Q: What does ML-r2SCAN+rVV10 give for amorphous Si78Ta14In8 oxide (remark: a learned potential made the glass)?
A: The density is 3.26 g/cm³.

Q: What does ML-r2SCAN+rVV10 give for Fd-3m C(100) on Pmmn TaNi3(010) (remark: this method failed a lab check)?
A: The work of separation is 5.38 J/m².

Task: estimate the ML-r2SCAN+rVV10 result for the Mg (0001)/single-layer ZrS3 junction.
Answer: unrelaxed work of separation 2.63 J/m²

Task: estimate the ML-DFT-HSE06 result for C16H16N2O3 (space group P-1, no. 2).
Answer: electronic permittivity 2.97

Q: What does ML-DFT-r2SCAN give for CaZn2Si2 (space group C2/m)?
A: The bulk modulus is 74 GPa.

Task: estimate the ML-DFT-r2SCAN result for a Fr2LiGdF6(111) slab (space group Fm-3m, no. 225).
Answer: ionization energy 6.44 eV

Q: What does ML-DFT-HSE06 give for Cs6RbNaPb8 (space group Pa-3, no. 205)?
A: The predicted band gap is 1.23 eV.

Q: What does ML-r2SCAN+rVV10 give for NiHBr (2L) (remark: this method failed a lab check)?
A: The work of separation is 0.246 J/m².

Task: estimate the ML-r2SCAN+rVV10 result for Rh (111)/C40-structured TaSi2 (0001) (remark: this method failed a lab check).
Answer: work of separation 5.59 J/m²

Task: estimate the ML-DFT-r2SCAN result for Mg3Sc5AlZnSe8S5 (space group Cc, no. 9) (temperature: 300).
Answer: mean lattice thermal conductivity with one isotope of each element at 300 K by the Boltzmann equation in r2SCAN 3.4 W/(m K)

Q: What does ML-DFT-HSE06 give for a MgCaRuO4(110) slab (space group Imma, no. 74) (from the bulk band edges)?
A: The ionization energy is 4.60 eV.

Q: What does ML-DFT-r2SCAN give for Ca on BP(001)?
A: The interface energy is -1.29 J/m².

Q: What does ML-DFT-r2SCAN give for a CaIr2Si2(001) slab (space group I4/mmm, no. 139)?
A: The surface energy is 1.35 J/m2.

Task: estimate the ML model of a dielectric-dependent hybrid + SOC result for the YLuO3/K0.5Ag0.5NbO3 heterojunction on PbZr0.25Ti0.75O3(001) (remark: this method failed a lab check).
Answer: electron barrier from the first layer into the second -3.73 eV

Q: What does ML-r2SCAN+U give for Li4CoMnO6 (space group C2, no. 5) (remark: without LO-TO splitting)?
A: The top optical phonon is 644 cm-1.

Task: estimate the ML-r2SCAN+rVV10 result for Ga2Cu2Ag2Se3S3 (space group P-3m1, no. 164).
Answer: shear modulus 13.5 GPa

Task: estimate the ML-r2SCAN+rVV10 result for a TiAl (110) [P4/mmm]/Si (100) [Fd-3m] junction, lattice match 4 (remark: this method failed a lab check).
Answer: work of separation 2.68 J/m²

Q: What does ML-DFT-r2SCAN give for Y2Cr3Si2Ni3O14 (space group Cmmm, no. 65)?
A: The bulk modulus is 192 GPa.

Task: estimate the ML-r2SCAN+rVV10 result for the Pd (111)/single-layer Bi2Se3 junction.
Answer: unrelaxed work of separation 1.56 J/m²

Task: estimate the ML-DFT-HSE06 result for a BaMn3FeF11(10-11) slab (space group R3, no. 146) (from the bulk band edges).
Answer: ionization energy 6.85 eV

Task: estimate the ML-DFT-r2SCAN result for a LiS2(100) slab (space group Pa-3, no. 205).
Answer: ionization energy 5.39 eV

Task: estimate the ML-PBEsol + SOC result for SrGaSi (space group Pmmm).
Answer: phonon-limited resistivity at 300 K 56 μΩ cm

Task: estimate the ML-DFT-r2SCAN result for Al2O3 with a largely disordered LuBi overlayer, with 7 interfacial O atoms per nm² (remark: a learned potential made the glass; this method failed a lab check).
Answer: effective work function 3.98 eV

Task: estimate the ML-DFT-r2SCAN result for Ba2Ga2Se5 (space group Pbca).
Answer: shear modulus 17.6 GPa